formula, space group, functional, plasma energy [eV]
CoPd2Pt5Pb4, Cm, ML-DFT-r2SCAN, 3.03
tetragonal tantalum iron carbide TaFe5C, P4/mmm, ML-DFT-r2SCAN, 3.19
tetragonal Zr-Mn-Ni compound Zr2MnNi9, P4/mmm, ML-DFT-r2SCAN, 3.01
Ag2CoGe, Immm, ML-DFT-r2SCAN, 4.39